Compound & Symmetry & Case & Functional & Result \\
\hline
Cu4AgPt & P6/mmm & - & ML-r2SCAN & unscreened intraband plasma energy 6.69 eV \\
Na$_3$ClBr$_2$ & No. 71 & - & ML-r2SCAN+rVV10 & m$_{dh}$* 4.1 mₑ \\
Fe$_4$GeSe$_7$ & No. 36 & - & ML-HSE06 & estimated lowest direct bandgap including spin-orbit interaction 1.55 eV \\
silver chromium disulfide (AgCrS$_2$) & No. 7 & - & ML-r2SCAN and PBEsol+U & ε$_0$ − ε$_∞$ 5.0 \\
BaSrMo$_2$Mg$_2$ & No. 164 & - & ML-r2SCAN & imaginary dielectric function ε$_2$ (interband only) at 0.5 eV 47 \\
rubidium azide (RbN$_3$) & No. 140 & - & ML-r2SCAN & universal elastic anisotropy index 0.46 \\
nickel orthotitanate (Ni$_2$TiO$_4$) & No. 14 & - & ML-r2SCAN+U & energy by which FM order is favored over the best competing order -27 meV per magnetic atom \\
Ti6In6FeNi9Pd3 & P1 & - & ML-r2SCAN & optical dielectric constant (real part, 633 nm) 5.9 \\
Ac4SbS3 & R-3m & - & ML-r2SCAN & modulus of elasticity 89 GPa \\
NaAlGe & No. 216 & - & ML-HSE06 & refractive index (RI) 3.75 \\
Hf$_2$Ti$_4$Mn$_3$Sn$_3$O$_{23}$ & No. 4 & temp. 300 K & ML-r2SCAN+U & lattice thermal conductivity 4.8 W/(m·K) \\
K$_6$Sn$_5$I$_6$F$_{10}$ & No. 12 & - & ML-r2SCAN+rVV10 & widest phononic band gap 58 cm⁻¹ \\
Ni$_7$Sb$_4$Rh$_{21}$ & No. 204 & - & ML-r2SCAN & atomic volume 14.0 A^3/atom \\
tetragonal MoO$_3$(001) with a trigonal CaO$_2$H$_2$(0001) overlayer & - & - & ML-r2SCAN+rVV10 & interfacial dipole -1.54 eV \\
AlGeSe & No. 6 & - & ML-r2SCAN+rVV10 and r2SCAN & Frohlich coupling strength for holes 0.33 \\
Na2AgSbO4 & Pmn21 & - & ML-r2SCAN shifted to the HSE06 gap & ν$_d$ 16.7 \\